Calculated results with some random noise added

C (Fd-3m), As on C's site next to As on C's site
functional: approximate HSE06
remark: As_C–As_C(0) has rearranged away from the named sites; the host may rearrange around As_C–As_C(0); As_C–As_C(0) may not be converged
E$_{bind}$ (neutral defects, energy cost of separating the pair): 0.84 eV

zircon-type hafnium(IV) silicate, diffusion of O-site Cl via O vacancies, q = +1
functional: approximate r2SCAN
remark: At the highest saddle the closed shell isn't the lowest electronic state
three-dimensional migration energy: 4.55 eV

2H-aluminium nitride, defect pair of a C substitutional on N and a C substitutional on N
functional: approximate HSE06
(2+/0) thermodynamic transition level above the valence band edge: 1.26 eV

monoclinic zirconium(IV) oxide, defect pair of a Ca substitutional on Zr and a Sc substitutional on Zr
functional: approximate HSE06
remark: the host may rearrange around Ca_Zr–Sc_Zr(0); the host may rearrange around Ca_Zr–Sc_Zr(-1)
(0/-) thermodynamic transition level above the valence band edge: 1.09 eV

zinc blende GeSi, Si vacancy, an ordered alloy
functional: approximate HSE06
remark: at or just beyond a band edge in HSE06
(2+/+) thermodynamic transition level above the valence band edge: -0.34 eV

θ-aluminum(III) oxide, Mg$_{i}$ diffusion, q = +2
functional: approximate HSE06
migration barrier E$_{m}$ in the [0 1 0] direction: 0.73 eV

bixbyite In2O3 (Ia-3), Mo on In's site next to N on O's site
functional: approximate HSE06
remark: the host may rearrange around Mo_In–N_O(+4)
(4+/2+) thermodynamic transition level below the conduction band edge: 2 eV

monoclinic HfO2 (P21/c), In on Hf's site next to Y on Hf's site
functional: approximate HSE06
E$_{bind}$ (Fermi level in the middle of the gap, energy cost of separating the pair): -0.29 eV

rutile SnO2 (P42/mnm), In on Sn's site next to Sb on Sn's site
functional: approximate HSE06
E$_{bind}$ (Fermi level at the valence band maximum, energy cost of separating the pair): -0.1 eV

alpha-quartz SiO2 (P3221), C on O's site
functional: approximate HSE06
(2+/0) thermodynamic transition level above the valence band edge: 1.72 eV

antiferrodistortive strontium titanium trioxide, defect pair of a Sc substitutional on Ti and a Sr vacancy
functional: approximate HSE06
remark: sensitive to the host's soft mode; the perfect host can distort, which the reference lacks; the host may rearrange around Sc_Ti–v_Sr(0); the host may rearrange around v_Sr(0)
E$_{bind}$ (neutral defects, energy cost of separating the pair): 1 eV

A-type lanthanum sesquioxide, defect pair of an Al substitutional on La and a Zr substitutional on La
functional: approximate HSE06
remark: a level of Zr_La(0) may be missing
E$_{bind}$ (neutral defects, energy cost of separating the pair): 0.35 eV

zinc-blende GaP (F-43m), Mg on Ga's site next to Zn on Ga's site
functional: approximate HSE06
(-/2-) thermodynamic transition level above the valence band edge: 0.13 eV

hexagonal gallium mononitride, defect pair of a Be substitutional on Ga and a Ge substitutional on Ga
functional: approximate HSE06
E$_{bind}$ ((Be$_{Ga}$–Ge$_{Ga}$)$^{0}$ from Be$_{Ga}^{-}$ + Ge$_{Ga}^{+}$, energy cost of separating the pair): 0.62 eV

4H-carborundum, defect pair of a P substitutional on C and a C vacancy
functional: approximate HSE06
(2+/+) thermodynamic transition level below the conduction band edge: 2.45 eV

Si2N2O (Cmc21), C on N's site next to C on N's site
functional: approximate HSE06
E$_{bind}$ (neutral defects, energy cost of separating the pair): 0.08 eV

quartz-type germanium(IV) oxide, defect pair of a N substitutional on O and an O vacancy
functional: approximate HSE06
remark: N_O–v_O(+1) has rearranged away from the named sites
E$_{bind}$ ((N$_{O}$–V$_{O}$)$^{+}$ from N$_{O}^{0}$ + V$_{O}^{+}$, energy cost of separating the pair): 2.87 eV

HfZrO4 (Pc), Al on Hf's site next to Al on Hf's site, an ordered alloy
functional: approximate HSE06
remark: the host may rearrange around Al_Hf–Al_Hf(0)
E$_{bind}$ (neutral defects, energy cost of separating the pair): 1.77 eV

beta-gallium sesquioxide (C2/m), defect pair of a Hf substitutional on Ga and a Li substitutional on Ga
functional: approximate HSE06
E$_{bind}$ (Fermi level at the host's own trapped hole's level, energy cost of separating the pair): -0.29 eV

bixbyite yttrium sesquioxide, defect pair of an Al substitutional on Y and a Si substitutional on Y
functional: approximate HSE06
remark: the host may rearrange around Al_Y–Si_Y(+3)
E$_{bind}$ ((Al$_{Y}$–Si$_{Y}$)$^{3+}$ from Al$_{Y}^{+}$ + Si$_{Y}^{2+}$, energy cost of separating the pair): 0.76 eV

cubic indium monophosphide (F$\bar{4}$3m), defect pair of a Mg substitutional on In and H at an interstitial site
functional: approximate HSE06
E$_{bind}$ (neutral defects, energy cost of separating the pair): 1.99 eV

tungstenite (tungsten(IV) sulfide) (P6$_{3}$/mmc), defect pair of a Cl substitutional on S and a Cl substitutional on S
functional: approximate HSE06
E$_{bind}$ (neutral defects, energy cost of separating the pair): 0.55 eV

magnesium monoxide (Fm$\bar{3}$m), defect pair of a Ga substitutional on Mg and a Na substitutional on Mg
functional: approximate HSE06
(0/2-) thermodynamic transition level above the valence band edge: 5.63 eV

beta-trisilicon tetranitride, defect pair of a Ge substitutional on Si and a Ti substitutional on Si
functional: approximate HSE06
remark: Ge_Si–Ti_Si(-3) has rearranged away from the named sites; some electrons of Ge_Si–Ti_Si(-3) may be the host's own
(-/3-) thermodynamic transition level above the valence band edge: 5.01 eV

zircon-type ZrSiO$_{4}$, F$_{i}$ diffusion, q = +1
functional: approximate r2SCAN
remark: At the highest saddle the closed shell isn't the lowest electronic state
migration barrier E$_{m}$ in the [0 1 0] direction: 1.38 eV

rutile titanium(IV) oxide, diffusion of Ti-site Mg via Ti vacancies, q = -6
functional: approximate r2SCAN
remark: 1 of the search's elastic bands or relaxations gave no result, which could hide a lower path; The guest and the vacancy have formal charges of one sign, so they may repel, and be kept together only by the definition
three-dimensional migration energy: 1.34 eV

zinc blende ZnS, defect pair of a Cl substitutional on S and H at an interstitial site
functional: approximate HSE06
remark: Cl_S–H_i(+2) is lower with its parts further apart
E$_{bind}$ ((Cl$_{S}$–H$_{i}$)$^{2+}$ from Cl$_{S}^{+}$ + H$_{i}^{+}$, energy cost of separating the pair): -0.12 eV

diamond cubic Si (Fd-3m), In on Si's site next to interstitial Li
functional: approximate HSE06
E$_{bind}$ (Fermi level at the conduction band minimum, energy cost of separating the pair): 0.52 eV

InGaZnO4 (P2/m), Al on Ga's site next to interstitial F, an ordered alloy
functional: approximate HSE06
remark: Al_Ga–F_i can rearrange into a lower defect; F_i can rearrange into a lower defect
E$_{bind}$ (neutral defects, energy cost of separating the pair): -0.07 eV

fluorite-type calcium difluoride, N$_{i}$ diffusion, q = +1, unpaired electrons: 2
functional: approximate r2SCAN
three-dimensional migration energy: 0.55 eV

diamond-cubic Ge (Fd-3m), As on Ge's site next to Sb on Ge's site
functional: approximate HSE06
E$_{bind}$ ((As$_{Ge}$–Sb$_{Ge}$)$^{0}$ from As$_{Ge}^{+}$ + Sb$_{Ge}^{+}$ + 2 e⁻, energy cost of separating the pair): 0.2 eV